Machine-learning estimates, not calculations

When Pd3Sn(111) on Ti(0001) is calculated with ML-estimated r2SCAN+rVV10, the work of separation (WoS) is 4.53 J/m2.

We ran ML-estimated r2SCAN+rVV10 on BaMoO3(100) on ZrIr3(111) and found that its work of separation (WoS) is 2.57 J/m2.

We ran ML-estimated r2SCAN+rVV10 on Nb4AlC3(0001) on BaS(100) (remark: this method failed a lab check: work of separation) and found that its work of separation (WoS) is 1.17 J/m2.

We ran ML-estimated r2SCAN+rVV10 on P4/mmm NbRu(101) on I4/mcm RbN3(001) (remark: this method failed a lab check: work of separation) and found that its work of separation (WoS) is 1.91 J/m2.

When TiSe2(0001) on HfSiS(001) is calculated with ML-estimated r2SCAN+rVV10, the work of separation (WoS) is 0.34 J/m2.

When Pm-3m Sr3SnO(100) on Fd-3m NdMg2(111) is calculated with ML-estimated r2SCAN+rVV10, the work of separation (WoS) is 1.42 J/m2.

We ran ML-estimated r2SCAN+rVV10 on ZrSiSe(001) on ThTe(110) and found that its work of separation (WoS) is 1.06 J/m2.

When F-43m GaP(110) on Fm-3m NaBr(100) is calculated with ML-estimated r2SCAN+rVV10, the work of separation (WoS) is 0.21 J/m2.

When CuAu(101) in contact with β-silicon nitride-type Si3N4(10−10) is calculated with ML-estimated r2SCAN+rVV10 (remark: this method failed its lab check), the interfacial cleavage energy is 1.49 J/m2.

We ran ML-estimated r2SCAN+rVV10 on PdCu3(100) on Mg4Nb2O9(0001) (remark: this method failed a lab check: work of separation) and found that its work of separation (WoS) is 0.88 J/m2.

We ran ML-estimated r2SCAN+rVV10 on Im-3m V(110) on Ia-3 Gd2O3(110) (remark: this method failed a lab check: work of separation) and found that its work of separation (WoS) is 2.65 J/m2.

We ran ML-estimated r2SCAN+rVV10 on HoRh(110) on TiO2(110) [P42/mnm] (remark: this method failed a lab check: work of separation) and found that its work of separation (WoS) is 2.14 J/m2.

We ran ML-estimated r2SCAN+rVV10 on PtSb(10-11) on Co2MnAl(110) and found that its work of separation (WoS) is 2.84 J/m2.

When Fm-3m ScB12(111) on Pm-3m PrHg(111) is calculated with ML-estimated r2SCAN+rVV10, the work of separation (WoS) is 3.42 J/m2.

We ran ML-estimated r2SCAN+rVV10 on Fm-3m Cu(110) on P4/mmm TiAl(001) and found that its work of separation (WoS) is 4.09 J/m2.

We ran ML-estimated r2SCAN+rVV10 on Cu2ZnSiTe4(110) on Sc2Te3(001) and found that its work of separation (WoS) is 0.68 J/m2.